Machine-learning estimates, not calculations

We ran surrogate r2SCAN+rVV10 on Nb₃Sn(100)/Dy₂O₂Te(102) (remark: this method failed a lab check: work of separation) and found that its work of separation (WoS) is 1.72 J m⁻².
We ran surrogate r2SCAN+rVV10 on the W(110)/BiOCl(001) interface (remark: this method failed a lab check: a work of adhesion's change between two substrates) and found that its interfacial cleavage energy is 0.6 J m⁻².
When PdCoO₂(0001)/KCl(110) is calculated with surrogate r2SCAN+rVV10 (remark: this method failed a lab check: work of separation), the work of separation (WoS) is 0.89 J m⁻².
When Fe(100)/TbZn(100) is calculated with surrogate r2SCAN+rVV10, the work of separation (WoS) is 3.24 J m⁻².
When MgAu(111)/CrB₄(101) is calculated with surrogate r2SCAN+rVV10, the work of separation (WoS) is 2.1 J m⁻².
We ran surrogate r2SCAN+rVV10 on Fe(100)/TiRu(100) and found that its work of separation (WoS) is 4.38 J m⁻².
We ran surrogate r2SCAN+rVV10 on Pt₃Ge(101)/Ta₂N(10-10) and found that its work of separation (WoS) is 4.03 J m⁻².
We ran surrogate r2SCAN+rVV10 on Pt(111)/Ru₅Si₃(100) and found that its work of separation (WoS) is 4.37 J m⁻².
When Cmcm ZrGe2(010) on P63/mmc Ti(10-10) is calculated with surrogate r2SCAN+rVV10, the work of separation (WoS) is 4.14 J m⁻².
When Gd₃NbO₇(100)/CaCl₂(010) is calculated with surrogate r2SCAN+rVV10, the work of separation (WoS) is 1.15 J m⁻².
When TaC(100)/MnO₂(101) is calculated with surrogate r2SCAN+rVV10 (remark: this method failed a lab check: work of separation), the work of separation (WoS) is 2.28 J m⁻².
When TaB₂(0001)/Ca₃WO₆(010) is calculated with surrogate r2SCAN+rVV10 (remark: this method failed a lab check: work of separation), the work of separation (WoS) is 2.41 J m⁻².
We ran surrogate r2SCAN+rVV10 on RuB₂(100)/MgB₂(10-10) and found that its work of separation (WoS) is 3.72 J m⁻².
When PrH₂(110)/BiGaO₃(001) is calculated with surrogate r2SCAN+rVV10 (remark: this method failed a lab check: work of separation), the work of separation (WoS) is 1.54 J m⁻².
We ran surrogate r2SCAN+rVV10 on PtGe₂(110)/NdTe(100) and found that its work of separation (WoS) is 1.29 J m⁻².
When Pm-3m Ba3SnO(100) on P63/mmc Tb(10-10) is calculated with surrogate r2SCAN+rVV10, the work of separation (WoS) is 1.36 J m⁻².